# A fitted model's guesses for real and hypothetical materials (not simulated directly)

When Nb4Os2O9 (space group #165) is calculated with ML-r2SCAN+U, the ΔHf is -2.12 eV/atom.